The following values are all machine-learning estimates of the named functional's results, rather than calculations or measurements. Some random noise has been added.

The value we adopt for the ML-predicted r2SCAN meta-GGA best-site segregation energy of a single Mo interstitial at the interface of Nb₃Ge on Si(111) (remark: an idealized interface) is about -3.14 eV.
ML-predicted r2SCAN meta-GGA dopant segregation energy for S occupying one Si site where Sn₀.₆Zn₀.₄O₁.₆ meets Si(001) (remark: an idealized interface; a learned potential made the glass): -2.9 eV.
Here the segregation energy (dopant energy at the best interface site minus that inside the semiconductor) for a substitutional N atom at the Er₅Si₃/Ge(111) interface (remark: an idealized interface) is given by ML-predicted r2SCAN meta-GGA as -3.9 eV.
The ML-predicted r2SCAN meta-GGA dopant segregation energy (positive if the dopant prefers the semiconductor interior to every interface site) for one S atom in place of a host Si atom where Cu₃Se₂ meets Si(001) (remark: an idealized interface) is -1.9 eV.
For reference, the ML-predicted r2SCAN meta-GGA bulk-to-interface segregation energy for an interface between Tl and Si(001) containing the Sb-on-Si substitution (remark: an idealized interface) is -1.8 eV.
If you need the segregation energy (dopant energy at the best interface site minus that inside the semiconductor) for TiNi₂Ga on Si(001) with the Be-on-Si substitution at the interface (remark: an idealized interface), ML-predicted r2SCAN meta-GGA gives -2.2 eV.
This section concerns an interstitial H atom in the interfacial region of LaGe/Si(111) (remark: an idealized interface), whose segregation energy (minimum dopant energy over interface sites minus its energy within the semiconductor) in ML-predicted r2SCAN meta-GGA is about -1.19 eV.
For a system consisting of Ge on the Si sublattice where ErLaO₃ meets Si(001) (remark: an idealized interface; a learned potential made the glass), the ML-predicted r2SCAN meta-GGA segregation energy (minimum dopant energy over interface sites minus its energy within the semiconductor) is 0.0 eV.
For reference, the ML-predicted r2SCAN meta-GGA dopant segregation energy (best interface site relative to the semiconductor interior, negative if the interface is preferred) for a substitutional P atom at the junction of TiSi and Ge(110) (remark: an idealized interface) is about -2.0 eV.
With ML-predicted r2SCAN meta-GGA, the segregation energy (dopant energy at the best interface site minus that inside the semiconductor) for an interface between GdSi (FeB type) and Ge(110) containing interstitial Zn (remark: an idealized interface) is about -2.5 eV.
The predicted solute segregation energy (energy with the dopant at its preferred interface site less that with it in the semiconductor) for the Nb₃Ge (A15)/Si(001) interface with substitutional In (remark: an idealized interface), using ML-predicted r2SCAN meta-GGA, is about -1.2 eV.
The ML-predicted r2SCAN meta-GGA functional places the segregation energy (negative when the best interface site is more stable than a site inside the semiconductor) for PdCu₃ on Si(111) with the Se-on-Si substitution at the interface (remark: an idealized interface) at -1.99 eV.
The ML-predicted r2SCAN meta-GGA data give the interfacial dopant segregation energy for the Rh₂Ge/Ge(111) heterointerface hosting the Au_i defect (remark: an idealized interface) as about -1.94 eV.
Here the interface segregation energy (referenced to the dopant inside the semiconductor, negative if the best interface site attracts it) for a single Be atom replacing Si located at the Si(001)/La (fcc) boundary (remark: an idealized interface) is given by ML-predicted r2SCAN meta-GGA as -2.1 eV.
